ML-r²SCAN+rVV10 on a learned potential's paths gives vacancy-mediated Be self-diffusion in GaBeAsS (space group R3m) (ion charge: 2, path: the easiest) a migration barrier of 1.63 eV.
ML-r²SCAN+rVV10 with HSE06 band edges predicts that the NdZn(110)/ZnSe(110) contact (remark: this method failed a lab check; 4f levels left out) has a Schottky barrier height for electrons of 0.49 eV.
ML-r2SCAN gives the (001) surface plane of In₂ZnPd₃ (space group P4/mmm) a surface formation energy of 1.26 J/m2.
ML-r2SCAN gives Sc₄LuYLa₂O₁₂ (space group I-4m2) a CBM effective mass of 1.17 m0.
ML-r2SCAN predicts that the (11-20) surface plane of Ga₂MgGe₂ (space group P-3m1) has a work function Φ of 4.33 eV.
ML-r2SCAN predicts that CrRb₂GeS₆ (space group R3) (remark: without LO-TO splitting) has a highest Γ-point phonon frequency of 407 cm-1.
ML-r2SCAN gives Cu3TaSeS3 (space group R3m) a static k value of 6.18.
ML-r²SCAN+rVV10 with HSE06 band edges predicts that 1L-MoTe₂ supported on ZrSiSe (remark: this method failed a lab check) has a Schottky barrier height for electrons of 1.16 eV.
ML-r2SCAN gives ZnAl₂N₂O₅ (space group P2/m) a hole effective mass m_p* of 2.52 m0.
ML-HSE06 gives CdInO₄B (space group Pnma) a predicted band gap of 3.49 eV.
ML-r²SCAN+rVV10 gives SnCa₃P₂Se₂ (space group C2/c) a predicted band gap of 1.20 eV.
ML-r2SCAN gives RhNi₆Ga₃TaPr (space group F-43m) an electron-phonon resistivity at 300 K of 80 μΩ·cm.
ML-r²SCAN with HSE06 band edges predicts that a F-site vacancy (V(F)) in HfCaF₆ (space group Cmme) (remark: further charges may be stable) has a (+1/0) level relative to the valence band maximum of 7.85 eV.
ML-r²SCAN+rVV10 gives C₇H₇Cl₂AgNO (space group P-1) a hole effective mass m_p* of 6.7 m0.
ML-r²SCAN with HSE06 band edges predicts that interstitial N in CuOCN (space group P63mc) (remark: further charges may be stable) has a (0/-1) level relative to the valence band maximum of 1.12 eV.
ML-r²SCAN+rVV10 gives Ca(111) on top of Zr-terminated CaZrO₃(010) (remark: this method failed a lab check) a work of separation of 1.47 J/m2.
ML-r2SCAN predicts that a neutral O-site vacancy (V(O)) in Ge₂Si₂O₇ (space group P2₁) (O-rich) has a defect formation energy of 3.75 eV.
ML-r²SCAN+rVV10 with HSE06 band edges gives the BaPd(010)/K₂HgO₂(001) contact (remark: this method failed a lab check) a Schottky barrier height for electrons of 0.29 eV.
ML-r2SCAN predicts that amorphous ZrO₂ covered by La₃Si (remark: a learned potential made the glass) has an unrelaxed W_sep of 3.73 J/m2.
ML-r2SCAN gives AgYRaSe₃ (space group C2/m) a B_0 of 48.6 GPa.
ML-r2SCAN gives AsBrF2 (space group Cmcm) (remark: without LO-TO splitting) a highest Γ-point phonon frequency of 583 cm-1.
ML-HSE06 predicts that the (210) surface of Rb4OI2 (space group I4/mmm) (from the bulk band edges) has a valence band maximum below the vacuum level of 2.97 eV.
ML-r2SCAN gives Eu on ZnO(10-10) an areal energy density of the interface of -5.22 J/m2.
ML-r²SCAN+rVV10 with HSE06 band edges predicts that a LiTa₃O₈(110)/AlInN₂(100) [wurtzite (11-20)] stack has a VBO (LiTa₃O₈ − AlInN₂) of -2.16 eV.